Surrogate-model predictions

Compound & Functional & Remark & Separation work [J/m2] \\
\hline
I4/m Nb4N5(001) on Pnma Sr3SiO(010) & ML-estimated r2SCAN+rVV10 & this method failed a lab check: work of separation & 2.01 \\